Estimates, from a fitted model

BaNaO2 -> ML-estimated conductivity effective mass of electrons: 0.67 m0